Approximate values from a learned model for materials that may not exist (not calculations).

## Tc/a-HfSiO$_{4}$
ML-r2SCAN results
remark: a learned potential made the glass
unrelaxed work of separation: 1.58 J/m²

## cation-ordered wurtzite WZn$_{3}$N$_{4}$, Ge incorporated on the N sublattice
an ML model of the study of a defect (r2SCAN, against HSE06's band edges) results
remark: further charges may be stable
defect's formation energy in mid-gap, under the growth that favours it: 4.46 eV

## Bi2OS2 (C2/m), (010) surface, from the bulk band edges
ML-HSE06 results
ionization potential: 5.68 eV

## amorphous Ga$_{11}$Sb$_{10}$Te$_{35}$S$_{44}$ (at.%)
an ML model of a learned potential results
density: 4.49 g/cm³

## amorphous Si$_{16}$Sb$_{10}$Se$_{74}$ (at.%)
ML-r2SCAN+rVV10 results
remark: a learned potential made the glass
Young's modulus: 13.3 GPa

## AlPO$_{4}$(10$\bar{1}$0) with a PdTe$_{2}$(0001) overlayer
ML-r2SCAN+rVV10 with HSE06 band edges results
remark: this method failed a lab check
electron barrier: 1.42 eV

## amorphous La$_{0.43}$Hf$_{0.32}$Al$_{0.25}$O$_{0.66}$N$_{0.66}$
ML-r2SCAN results
remark: a learned potential made the glass
static dielectric constant: 22.1

## LiF(100) grown on PoO$_{2}$(111)
ML-r2SCAN+rVV10 with HSE06 band edges results
valence offset (film less substrate): -2.68 eV

## Mg$_{2}$PSe (Cmmm, #65)
ML-r2SCAN results
electron effective mass: 0.36 m_e

## PtRhZr$_{2}$ (Pmmm, #47)
ML-r2SCAN results
bulk modulus: 173 GPa

## GaP–GaAs$_{1-x}$P$_{x}$ (x = 0.75) heterointerface (substrate: GaAs(001))
ML-HSE06 + SOC results
remark: this method failed a lab check
electron barrier from the first layer into the second: 0.12 eV

## tetragonal TaAgO$_{3}$, (101) face
ML-r2SCAN results
surface energy: 0.98 J/m2

## amorphous (GeO$_{2}$)$_{0.889}$(Al$_{2}$O$_{3}$)$_{0.111}$
an ML model of a learned potential results
density: 3.13 g/cm³

## Cu$_{2}$O(111) on a NaInSe$_{2}$(10$\bar{1}$1) substrate, lattice match 2
ML-r2SCAN+rVV10 results
remark: this method failed a lab check
work of separation: 0.91 J/m²

## PtTa$_{7}$Gd$_{2}$C$_{7}$ (Pmc2$_{1}$, #26)
ML-r2SCAN results
bulk modulus: 235 GPa

## Nd4Ti3Cd2O14 (P1)
ML-r2SCAN results
electronic permittivity: 5.11

## Ge2NiZn16 (R3m)
ML-r2SCAN results
plasma frequency: 4.95 eV

## amorphous (MgO)$_{0.78}$(Ta$_{2}$O$_{5}$)$_{0.116}$(Li$_{2}$O)$_{0.104}$
ML-r2SCAN with HSE06's shift results
remark: a learned potential made the glass; this method failed a lab check
estimated Tauc gap: 5.05 eV

## Ga$_{4}$Sc$_{2}$Sr$_{6}$O$_{15}$ (C2, #5), Ni incorporated on the Sc sublattice
ML-HSE06 results
remark: further charges may be stable
transition level above valence band (0/-1): 1.58 eV

## W$_{4}$Si$_{3}$ (P4/nmm, #129)
ML-r2SCAN results
formation energy: -0.14 eV/atom

## Zr$_{3}$Li$_{4}$S$_{8}$ (P4$_{1}$32, #213)
ML-GW (G₀W₀@r2SCAN) results
estimated band gap: 2.86 eV

## CsCN$_{3}$O$_{6}$ (P2$_{1}$/c, #14)
ML-r2SCAN results
electron effective mass: 17.8 m_e

## ScTi$_{4}$O$_{2}$ (P6$_{3}$/mmc, #194), (20$\bar{2}$1) face
ML-r2SCAN results
surface energy: 1.84 J/m2

## V$_{3}$CrAl$_{2}$O$_{12}$ (P$\bar{1}$, #2)
ML-r2SCAN+U results
shear modulus: 72 GPa